Surrogate-model predictions

zincblende SiGe, defect pair of interstitial O and Sn on the Ge site, an ordered alloy / estimated HSE / pairing energy (positive if bound) for Sn_Ge^{0} + O_i^{0} ⇌ (Sn_Ge-O_i)^{0} 0.02 eV
MoS2 (moly disulfide) in P6_3/mmc, #194, diffusion of interstitial Nb, bulk 2H, +2 charge state / surrogate HSE / migration barrier 1.55 eV
diamond cubic Si in Fd-3m, C on Si's site next to interstitial Si / ML-HSE (remark: shallow levels aren't counted) / (2+/0) thermodynamic transition level above the valence band edge 0.34 eV
cubic diamond (carbon), defect pair of a C interstitial and a substitutional O atom / estimated HSE (remark: shallow levels aren't counted) / (0/-) thermodynamic transition level above the valence band edge 3.72 eV
zircon-type hafnium(IV) silicate, defect pair of P on the Si site and Cu on the Hf site / estimated HSE / pairing energy (positive if bound) for Cu_Hf^{3-} + P_Si^{3-} ⇌ (Cu_Hf-P_Si)^{6-} -1.43 eV
bixbyite In2O3 in Ia-3, Cu on In's site next to interstitial Mn / surrogate HSE (remark: shallow levels aren't counted) / (3+/2+) thermodynamic transition level above the valence band edge 0.65 eV
zincblende zinc monosulfide, defect pair of Sn on the Zn site and Ag on the Zn site / ML-HSE / pairing energy (positive if bound) for Ag_Zn^{-} + Sn_Zn^{2+} ⇌ (Ag_Zn-Sn_Zn)^{+} 0.93 eV
zinc-blende GaSb in F-43m, Ca on Ga's site next to Fe on Ga's site / estimated HSE / pairing energy (positive if bound) for Ca_Ga^{-} + Fe_Ga^{-} ⇌ (Ca_Ga-Fe_Ga)^{2-} -0.2 eV
fluorite calcium difluoride, defect pair of Te on the F site and Na on the Ca site / estimated HSE (remark: shallow levels aren't counted) / (-/2-) thermodynamic transition level below the conduction band edge 4.42 eV
diamond-cubic germanium, defect pair of interstitial C and a substitutional Te atom / estimated HSE (remark: shallow levels aren't counted) / (2+/+) thermodynamic transition level above the valence band edge 0.2 eV
cubic yttrium sesquioxide, defect pair of the O vacancy and Li on the Y site / surrogate HSE (remark: shallow levels aren't counted) / (2+/+) thermodynamic transition level above the valence band edge 0.81 eV
HfO2 in P21/c, As migration by the vacancy mechanism, monoclinic, on O's site, paired with a vacancy of O, charge +1 / ML-estimated HSE / migration barrier 2.8 eV
TaN (tantalum(III) nitride) in P-6m2, #187, vacancy-assisted diffusion of substitutional Sb on Ta sites, WC-type / ML-r²SCAN / migration barrier 3.51 eV
monoclinic ZrO2 in P21/c, Na on Zr's site next to Ta on Zr's site / ML-predicted HSE / pairing energy (positive if bound) for Na_Zr^{3-} + Ta_Zr^{0} ⇌ (Na_Zr-Ta_Zr)^{3-} 0.15 eV
α-quartz GeO2 in P3121, Cl on O's site next to Se on O's site / ML-estimated HSE (remark: shallow levels aren't counted) / (2+/+) thermodynamic transition level above the valence band edge 1.07 eV
wurtzite gallium mononitride, defect pair of Y on the Ga site and C on the Ga site / surrogate HSE (remark: shallow levels aren't counted) / (2+/+) thermodynamic transition level above the valence band edge 0.35 eV
zincblende gallium monoarsenide in F-43m, #216, defect pair of interstitial Cu and W on the Ga site / estimated HSE (remark: shallow levels aren't counted) / (+/0) thermodynamic transition level above the valence band edge 0.87 eV
TiO2 (titanium(IV) oxide) in P4_2/mnm, #136, diffusion of interstitial Mn, rutile, neutral / surrogate HSE / migration barrier 0.91 eV
zincblende aluminium arsenide, defect pair of the Al vacancy and Hf on the Al site / ML-HSE / pairing energy (positive if bound) for Hf_Al^{+} + V_Al^{3-} ⇌ (Hf_Al-V_Al)^{2-} 1.34 eV
h-boron nitride, defect pair of Re on the B site and Na on the B site / ML-estimated HSE / pairing energy (positive if bound) for neutral pair from neutral constituents 4.75 eV
α-Al2O3 in R-3c, Be on Al's site next to a vacancy of Al / estimated HSE (remark: shallow levels aren't counted) / (2+/+) thermodynamic transition level above the valence band edge 0.7 eV
InGaZnO4 (indium gallium zinc oxide) in P2/m, #10, defect pair of Zr on the In site and Li on the Ga site, an ordered alloy / surrogate HSE (remark: shallow levels aren't counted) / (0/-) thermodynamic transition level above the valence band edge 0.81 eV
zincblende indium monophosphide in F-43m, #216, defect pair of interstitial Mn and interstitial C / ML-estimated HSE (remark: shallow levels aren't counted) / (2+/+) thermodynamic transition level above the valence band edge 0.01 eV
w-aluminium nitride, defect pair of interstitial K and an Al interstitial / surrogate HSE / pairing energy (positive if bound) for Al_i^{3+} + K_i^{+} ⇌ (Al_i-K_i)^{4+} -1.18 eV
beta-gallium sesquioxide in C2/m, #12, defect pair of interstitial Li and Y on the Ga site / surrogate HSE / pairing energy (positive if bound) for neutral pair from neutral constituents 0.07 eV
SiC (carborundum) in P6_3mc, #186, vacancy-assisted diffusion of substitutional Ru on C sites, 4H, neutral / ML-estimated r²SCAN / migration barrier 4.61 eV
HfZrO4 (hafnium zirconate) in Pc, #7, defect pair of interstitial K and interstitial Be, an ordered alloy / ML-predicted HSE (remark: shallow levels aren't counted) / (3+/+) thermodynamic transition level above the valence band edge 4.18 eV
wurtzite BeO in P63mc, Te on O's site next to Zr on Be's site / ML-HSE / pairing energy (positive if bound) for Te_O^{+} + Zr_Be^{2+} ⇌ (Te_O-Zr_Be)^{3+} -0.47 eV
sinoite (disilicon dinitride oxide), defect pair of interstitial Cu and Ag on the Si site / estimated HSE (remark: shallow levels aren't counted) / (2-/4-) thermodynamic transition level above the valence band edge 6.37 eV
SiO2 (silicon(IV) oxide) in P3_221, #154, diffusion of interstitial Al, α-quartz, -1 charge state / ML-predicted r²SCAN / migration barrier 1.35 eV
SnO (tin(II) oxide) in P4/nmm, #129, diffusion of interstitial C, tetragonal, +4 charge state / ML-predicted r²SCAN / migration barrier 1.2 eV
cubic scandium sesquioxide in Ia-3, #206, defect pair of the Sc vacancy and P on the O site / surrogate HSE / pairing energy (positive if bound) for P_O^{3+} + V_Sc^{3-} ⇌ (P_O-V_Sc)^{0} 4.9 eV